These calculated values have been blurred a little, so none is exact.

Method: approximate r2SCAN+rVV10 with HSE06 band edges; property: conduction offset (film less substrate); structure: the tetragonal AgInTe₂(001)/hexagonal CdS(101̄0) heterointerface; value: -0.6 eV.
Evaluating the energy relative to the main interface site (in place of As, in the fourth atomic layer of GaAs) for C in place of As at the interface of Al0.25Ga0.75As on GaAs(001) (1.56×10¹⁴ per cm²) with approximate HSE gives about 0.16 eV.
The approximate HSE result for the binding energy (positive if they attract) (Fermi level at the valence band's top) of Sc on Ga's site next to a vacancy of Ga in wurtzite GaN (P63mc) (remark: Sc_Ga–v_Ga can rearrange into a lower defect) is -0.08 eV.
With approximate r²SCAN, the unrelaxed work of separation for the interface between crystalline Ta₃Ni and a-ZrO₂, with 2 O/nm² at the interface (remark: a learned potential made the glass) is 3.92 J/m².
Checked the approximate r2SCAN (VASP, unrelaxed, k points: 4, spin orbit: False) segregation energy from the bulk for P for Si in plane 1 (site 1, with 2 Pt and 2 Si as neighbours) at a contact of amorphous Pt0.50Si0.50 on Si, sample 3 and got -1.02 eV.
For a system consisting of C at the N position next to In at the Ga position (C_{N}–In_{Ga}) in hexagonal GaN (remark: C_N–In_Ga(+5) may not be converged), the approximate HSE transition level below conduction band (+5/+3) is about 3.21 eV.
Question: For Ti at the Ga position next to Zr at the Ga position (Ti_{Ga}–Zr_{Ga}) in beta-Ga₂O₃, what is the binding energy (positive if they attract) (between neutral defects) in approximate HSE? Answer: about -0.1 eV.
Going by approximate r²SCAN, the energy relative to the main interface site (in place of Al, in the first atomic layer of Al0.5Ga0.5As) for interfacial Sn occupying Al or Ga lattice sites in the Al₀.₅Ga₀.₅As/GaAs(001) heterostructure (2D concentration of 1.56×10¹⁴ atoms per cm²) should be 0.0 eV.
